- monoclinic CoMgBaN2 (C2/m): ML-hybrid DFT (HSE06) ε_∞ 6.38
- triclinic TiHPSe3 (P-1): ML-hybrid DFT (HSE06) ε_∞ 7.80
- rhombohedral HfCu3Cs2F12 (R-3m): ML-r2SCAN and HSE06 ε_∞ 2.23
- rhombohedral CoGeF6 (R-3): ML-r2SCAN+U and HSE06 ε_∞ 2.19
- BaBe(PO4)F (Cc): ML-DFT (r2SCAN) ε_∞ 2.69
- orthorhombic AgLi3Se2 (Ibam): ML-DFT (r2SCAN) ε_∞ 4.93
- monoclinic La3ONS2 (C2/m): ML-DFT (r2SCAN) electronic dielectric permittivity ε_el (r2SCAN meta-GGA) 5.57
- AcZn3SnSe9 (P-1): ML-DFT (r2SCAN) electronic dielectric permittivity ε_el (r2SCAN meta-GGA) 8.0